Predictions of a model fitted to DFT for materials that may not exist.

* SiS2 (space group P21/c), Si on S's site: ML-r2SCAN+rVV10 with HSE06 band edges (remark: further charges may be stable) trap level E$_{t}$ − E$_{v}$ (0/1-) 2.79 eV
* Ba$_{3}$Y$_{2}$O$_{6}$ (barium yttrium oxide) (space group I4/mmm, tetragonal), Mg$_{\mathrm{Y}}$ defect: ML-r2SCAN with HSE06 band edges (remark: further charges may be stable) trap level E$_{t}$ − E$_{v}$ (0/1-) 0.86 eV
* Zn$_{3}$Be$_{12}$GeSe$_{16}$ (space group I-43m, cubic), V$_{\mathrm{Be}}$ defect: ML-r2SCAN with HSE06 band edges (remark: further charges may be stable) trap level E$_{t}$ − E$_{v}$ (0/1-) 0.34 eV
* ordered Ga$_{0.2}$Al$_{0.8}$Sb (space group I-4, tetragonal), V$_{\mathrm{Al}}$ defect: ML-r2SCAN with HSE06 band edges (remark: further charges may be stable) trap level E$_{t}$ − E$_{v}$ (0/1-) 0.29 eV
* yttrium molybdate (space group R-3c, rhombohedral), N$_{\mathrm{O}}$ defect: ML-r2SCAN with HSE06 band edges (remark: further charges may be stable) trap level E$_{t}$ − E$_{v}$ (0/1-) 2.57 eV
* RbZn$_{2}$(BO$_{3}$)Cl$_{2}$ (space group R32, rhombohedral), Be$_{\mathrm{B}}$ defect: ML-HSE06 (remark: further charges may be stable) trap level E$_{t}$ − E$_{v}$ (0/1-) 1.24 eV
* Li$_{4}$SrP$_{2}$ (lithium strontium phosphide) (space group R-3m, rhombohedral), vanadium substitutional on Li: ML-r2SCAN with HSE06 band edges (remark: further charges may be stable) trap level E$_{t}$ − E$_{v}$ (0/1-) 1.56 eV
* ZnHgTe2 (space group Pmn21), Ni on Zn's site: ML-r2SCAN+rVV10 with HSE06 band edges (remark: further charges may be stable) trap level E$_{t}$ − E$_{v}$ (0/1-) 0.63 eV
* Ga$_{3}$O$_{3}$(PO$_{4}$) (space group R3m, rhombohedral), N$_{\mathrm{O}}$ defect: ML-r2SCAN with HSE06 band edges (remark: further charges may be stable) trap level E$_{t}$ − E$_{v}$ (0/1-) 1.97 eV
* barium trisulfide (space group P-42$_{1}$m, tetragonal), Ge$_{\mathrm{S}}$ defect: ML-HSE06 (remark: further charges may be stable) trap level E$_{t}$ − E$_{v}$ (0/1-) 1.72 eV
* Cs$_{2}$La$_{2}$HfSe$_{6}$ (cesium lanthanum hafnium selenide) (space group C2/m, monoclinic), Ba$_{\mathrm{Cs}}$ defect: ML-r2SCAN with HSE06 band edges (remark: further charges may be stable) trap level E$_{t}$ − E$_{v}$ (0/1-) 2.67 eV
* CaMn(BO$_{3}$)$_{2}$ (space group R-3c, rhombohedral), V$_{\mathrm{O}}$ defect: ML-HSE06 (remark: further charges may be stable) trap level E$_{t}$ − E$_{v}$ (0/1-) 3.22 eV
* Ba$_{3}$Sc$_{4}$O$_{9}$ (barium scandium oxide) (space group R-3m, rhombohedral), Nb$_{\mathrm{Sc}}$ defect: ML-r2SCAN with HSE06 band edges (remark: further charges may be stable) trap level E$_{t}$ − E$_{v}$ (0/1-) 4.37 eV
* hafnium dioxide (space group Pca2$_{1}$, orthorhombic), Dy$_{\mathrm{Hf}}$ defect: ML-r2SCAN (remark: further charges may be stable; 4f levels left out) trap level E$_{t}$ − E$_{v}$ (0/1-) 0.67 eV
* calcium magnesium dicarbonate (space group R-3, rhombohedral), Li$_{\mathrm{Ca}}$ defect: ML-DD-RSH-CAM (remark: further charges may be stable) trap level E$_{t}$ − E$_{v}$ (0/1-) 2.71 eV
* La$_{3}$CuSiSe$_{7}$ (space group P6$_{3}$, hexagonal), V$_{\mathrm{Cu}}$ defect: ML-DD-RSH-CAM (remark: further charges may be stable) trap level E$_{t}$ − E$_{v}$ (0/1-) 0.34 eV